ML-r2SCAN gives a Ti atom occupying a Mn lattice site in Ba₂RaMn₂FeO₆ (P1, No. 1) (remark: further charges may be stable) a (0/+) level relative to the valence band maximum of 2.06 eV.

ML-HSE06 gives P on Cr's site in Cr11Si24Te (F222) (remark: further charges may be stable) a (0/+) level relative to the valence band maximum of 0.90 eV.

ML-HSE06 predicts that a W atom occupying a Nb lattice site in LaNbO₄ (lanthanum niobate) (C2/c, No. 15) (remark: further charges may be stable) has a (0/+) level relative to the valence band maximum of 4.14 eV.

ML-r²SCAN+rVV10 with HSE06 band edges predicts that an Al atom occupying a Zn lattice site in CdZnTe₂ (R3m, No. 160) (remark: further charges may be stable) has a (0/+) level relative to the valence band maximum of 1.67 eV.